These notes report only estimates from a machine-learned model of what the named methods would give, not calculations or measurements. Some random noise has been added.

For reference, the estimated r2SCAN energy of segregation (dopant at the optimal interface site minus dopant in the semiconductor) for one B atom in an interstitial position where CoSi meets Si(110) (remark: an idealized interface) is about -3.3 eV.
If estimated r2SCAN+rVV10 is used for Sn(100) on RuB2(210) (ruthenium diboride structure) with Mn at 1/2 monolayer coverage trapped beneath the film (remark: this method has passed no lab check, and failed one on pairs that react), the resulting relaxed film-substrate work of separation is 2.79 J/m².
For Cr at an interstitial site next to one Co atom in an interstitial position in silicon, we find the estimated HSE06 neutral binding energy (referenced to the two isolated neutral defects, positive if pairing is favoured) to be about 1.5 eV.
The estimated HSE06 data give the neutral binding energy (referenced to the two isolated neutral defects, positive if pairing is favoured) for Br on a host lattice site immediately neighbouring interstitial vanadium in germanium as about 1.95 eV.
What does estimated r2SCAN give for the solute segregation energy (energy with the dopant at its preferred interface site less that with it in the semiconductor) of a substitutional Te atom at an interface site in the Hf3Si2 (U3Si2 type)/Ge(111) stack (remark: an idealized interface)? -2.7 eV.
If you need the interfacial dopant segregation energy for Be occupying one Si site placed at the Nb3Ge-on-Si(001) interface (remark: an idealized interface), estimated r2SCAN gives -2.3 eV.
Modelling substitutional Al on the Ge site and the Al-on-Ge substitution side by side in SiGe, ordered as zinc blende (the real alloy is random) with estimated HSE06, one finds that the neutral-state binding energy is about 0.1 eV.
Based on estimated HSE06, the defect binding energy (pair and separate parts all uncharged, positive means bound) for the nearest-neighbour pair of the O_i defect and Au at a site normally held by Si in SiGe (F-43m) is estimated at 1.1 eV.
For an overlayer of Sb(0001) on ζ-Fe2N-type W2C(111) with a sheet density of 3.4e14 B atoms per cm² at the buried interface (remark: not checked against measurements), we find the estimated r2SCAN relaxed work of separation (impurity left on the energetically preferred surface) to be 1.0 J/m2.
If you need the total association energy (energy released when the vacancy and all dopants come together, all species neutral) for the vacancy-dopant cluster SeBe3V in silicon, estimated HSE06 gives about 7.52 eV.
Result for a single B interstitial in the first coordination shell of Mo occupying one Si site in silicon, estimated HSE06 level, defect-pair binding energy (all species neutral, positive for attraction): 2.9 eV.
Applied to the Ag(111)/rock salt-type SrO(001) stack with O at a coverage of 0.56 ML between the layers (remark: not checked against measurements), estimated r2SCAN gives the relaxed work of separation as 1.0 J/m2.
Density functional theory with estimated r2SCAN puts the minimum segregation energy (interface minus semiconductor interior, at the most favourable site) for substitutional C on the Si site at the ScNiSi (relaxed from COD 1523283)/Si(001) interface (remark: an idealized interface) at -0.7 eV.
The estimated r2SCAN+rVV10 prediction for the relaxed work of separation (impurity left on the energetically preferred surface) of lithium niobate-type LiTaO3(10-10) covered first with a sheet density of 1.2e15 S atoms per cm² and then with Au(111) (remark: this method failed a lab check: a work of adhesion's change between two substrates) is about 0.64 J/m².
If you need the work of separation (relaxed, with the impurity staying on whichever surface gives the lower energy) for an interface holding B at an areal density of 2.5 nm^-2 between AgMg(110) and CuAl2-type W2B(101) (remark: not checked against measurements), estimated r2SCAN gives 2.5 J/m2.
With the estimated r2SCAN+rVV10 functional, the relaxed work of separation (impurity left on the energetically preferred surface) for the TiN(001)-on-C-ended ζ-Fe2N-type W2C(110) interface carrying 0.17 ML of B (remark: this method has passed no lab check, and failed one on pairs that react) works out to 2.2 J/m².
